According to ML-r2SCAN+rVV10, AsSbSe4 (P-3m1, no. 164) has an energy of cohesion of 2.85 eV atom⁻¹. According to ML-r²SCAN, AgGaO2 (I-42d, no. 122) has an energy of cohesion of 4.16 eV atom⁻¹.